A fitted model's guesses for possibly hypothetical materials (not calculations).

bilayer NbCoTe2
functional: ML-r²SCAN+rVV10
remark: this method failed a lab check
interlayer separation energy: 0.372 J/m²

bilayer GeO
functional: ML-r²SCAN+rVV10
remark: this method failed a lab check
interlayer separation energy: 0.439 J/m²

bilayer As2PO5(OF)
functional: ML-r²SCAN+rVV10
remark: this method failed a lab check
interlayer separation energy: 0.236 J/m²

bilayer CsCd5I11
functional: ML-r²SCAN+rVV10
remark: this method failed a lab check
interlayer separation energy: 0.226 J/m²

bilayer CaHCl
functional: ML-r²SCAN+rVV10
remark: this method failed a lab check
interlayer separation energy: 0.363 J/m²

bilayer KC2H3O3
functional: ML-r²SCAN+rVV10
remark: this method failed a lab check
interlayer separation energy: 0.223 J/m²

bilayer In2Se5
functional: ML-r²SCAN+rVV10
remark: this method failed a lab check
interlayer separation energy: 0.317 J/m²

bilayer Nb2CuS4
functional: ML-r²SCAN+rVV10
remark: this method failed a lab check
interlayer separation energy: 0.404 J/m²

bilayer Sb2Se3
functional: ML-r²SCAN+rVV10
remark: this method failed a lab check
interlayer separation energy: 0.302 J/m²

bilayer V2PtSe7
functional: ML-r²SCAN+rVV10
remark: this method failed a lab check
interlayer separation energy: 0.343 J/m²

bilayer PdCu2Se4
functional: ML-r²SCAN+rVV10
remark: this method failed a lab check
interlayer separation energy: 0.478 J/m²

bilayer Ta2CuGe4
functional: ML-r²SCAN+rVV10
remark: this method failed a lab check
interlayer separation energy: 0.410 J/m²

bilayer VSe2Br2
functional: ML-r²SCAN+rVV10
remark: this method failed a lab check
interlayer separation energy: 0.229 J/m²

bilayer CoTe2
functional: ML-r²SCAN+rVV10
remark: this method failed a lab check
interlayer separation energy: 0.786 J/m²

bilayer NbOBr2
functional: ML-r²SCAN+rVV10
remark: this method failed a lab check
interlayer separation energy: 0.226 J/m²

bilayer CuCN2H3
functional: ML-r²SCAN+rVV10
remark: this method failed a lab check
interlayer separation energy: 0.352 J/m²